Note: every value here is a machine-learned estimate of the named method's result; none was calculated or measured. Some random noise has been added.

ML-predicted DFT (r2SCAN) puts the segregation energy (negative when the best interface site is more stable than a site inside the semiconductor) for aluminum at an interstitial site in the interfacial region of TiAl₃/Ge(001) (remark: an idealized interface) at about -1.89 eV.
The ML-predicted hybrid DFT (HSE06) binding energy (positive if they attract) (between neutral defects) for interstitial Al paired with a Re-on-Si substitution in zinc-blende Si0.5Ge0.5 (modeled as an ordered alloy) is about 2.3 eV.
Modelling indium substituting for Si at the plane of contact between V (bcc) and Si(110) (remark: an idealized interface) with ML-predicted DFT (r2SCAN), one finds that the dopant segregation energy (best interface site relative to the semiconductor interior, negative if the interface is preferred) is -1.45 eV.
In the ML-predicted hybrid DFT (HSE06) description of a defect pair of a vacancy on the oxygen sublattice and a vanadium atom occupying a silicon lattice site in orthorhombic disilicon dinitride oxide (Cmc2_1), the binding energy (positive if they attract) (between neutral defects) is about 1.2 eV.
What does ML-predicted r2SCAN+rVV10 give for the interfacial work of separation of TiN(001) on monazite-structured LaPO₄(010) with fluorine at a dose of 4.6e14 cm^-2 between them (remark: this method failed a lab check: a work of adhesion's change between two substrates)? about 0.9 J/m2.
The table lists the ML-predicted r2SCAN+rVV10 relaxed separation work (lower of the values for leaving the impurity on the film or on the substrate) for the W(110)/niobium monoxide-structured NbO(110) stack with phosphorus at a dose of 1.3e15 cm^-2 between the layers (remark: this method has passed no lab check, and failed one on pairs that react) as 2.8 J/m2.
With the ML-predicted DFT (r2SCAN) functional, the interfacial work of separation for the Cr(110)/TiSi-terminated Mn5Si3-structured Ti₅Si₃(10-11) junction incorporating a sheet density of 9.0e14 hydrogen atoms per cm² (remark: not checked against measurements) works out to 2.9 J/m2.
[ML-predicted DFT (r2SCAN)] The segregation energy (final minus initial energy as the dopant leaves the semiconductor interior for the best interface site) for a substitutional aluminum atom at the buried interface of YSi-covered SiGe(001) (remark: an idealized interface) is about -1.0 eV.
With the ML-predicted hybrid DFT (HSE06) functional, the E_bind (neutral pair from neutral constituents, energy cost of separating the pair) for chlorine on the oxygen site adjacent to cobalt at an interstitial site (Cl_{O}–Co_{i}) in α-SnO (P4/nmm, #129) works out to about 0.79 eV.
Checked the ML-predicted r2SCAN+rVV10 relaxed separation work (lower of the values for leaving the impurity on the film or on the substrate) for Ir(111)/B-terminated aluminium diboride-structured VB₂(0001) with 11.1 atoms of chlorine per square nanometre between film and substrate (remark: this method has passed no lab check, and failed one on pairs that react) and got 1.2 J/m2.
Within the ML-predicted hybrid DFT (HSE06) approximation, the binding energy (positive if they attract) (between neutral defects) for hydrogen at an interstitial site adjacent to a selenium-for-oxygen substitution in ferroelectric orthorhombic hafnium oxide takes the value 0.31 eV.
